Estimates, from a fitted model

ML-estimated lattice parameter [ångströms]:
Ga2GdSbS6 (Fm-3m), 9.01
Cu9Mn3Sm2As7 (P-6), 10.02
AlNiTb3Se7 (P6_3), 9.88
Ti0.3Zr0.7Al3 (I4/mmm), 3.972
Ru3Tm (Pm-3m), 3.903
CuH2 (P-3m1), 3.313
ErNi0.2Co0.8B4 (I4/mmm), 5.365
LaSiAl3 (Pm-3m), 4.449
CoSc3S3WO6 (P6_3/m), 7.72
Fe0.0307Ba0.2763Eu0.692Ti1.01S2.95 (Pm-3m), 7.14
GdKS4 (P4/nbm), 6.298
BaCdPF0.8Cl0.2 (P4/nmm), 4.342
InAg2Hf (Fm-3m), 6.77
CuGeZr (P-62m), 5.474
Mn2.15Ru4.95Fe0.05P2 (P4/mbm), 8.66
GaSrSb (P6_3/mmc), 4.424
thulium aluminium garnet (Ia-3d), 12.00
AlFeY3S7 (P6_3), 9.86
SrH2O2 (P-3m1), 3.786
Ba3GaHO4 (I4/mcm), 8.00
Ga4Mn2Hf (I4/mmm), 7.56
Ni3Cu4TiO8 (R-3m), 4.481
MoO6V2 (P42/mnm), 4.432
W3Rb2SeO12 (P31c), 7.41